Formula  Theory  Remark  Estimated Tauc bandgap Eg [eV]
amorphous zirconium niobium oxide (Nb/(Zr+Nb) = 0.44)  ML-r2SCAN with HSE06's shift  a learned potential made the glass; this method failed a lab check  4.33